- Au (110)–monolayer SnO interface: ML-r2SCAN+rVV10 unrelaxed separation energy per unit area 1.25 J/m2
- C9H17BrO6 in P21, neutral Br vacancy, Br-rich: ML-r2SCAN+rVV10 energy of formation 2.57 eV
- Zr3Bi2P2 in R-3m: ML-DFT (r2SCAN) predicted energy band gap 0.00 eV
- Mn2Cr3 in I4/mmm: ML-DFT (r2SCAN) B0 88 GPa
- Bi3O4(100) in Fm-3m: ML-DFT (r2SCAN) surface energy per unit area 0.11 J/m2
- Ba2ZrZn2PtO8 in P-1: ML-DFT (r2SCAN) ε_inf 4.58
- C10H20MgO12(110) in P-1, from the bulk band edges: ML-DFT (r2SCAN) valence band maximum below the vacuum level 6.03 eV
- R-3m NaTlO2(10-14) on R-3c Ga2O3(10-11), fit 2: ML-r2SCAN+rVV10 with HSE06 band edges valence band offset (NaTlO2 relative to Ga2O3) 0.73 eV